{"formula": "HfOSe", "sg": "I4/m", "case": "carriers: electrons", "xc": "ML-HSE06 with spin-orbit coupling where it matters, over all directions", "conduction-band effective mass [m_0]": 1.02}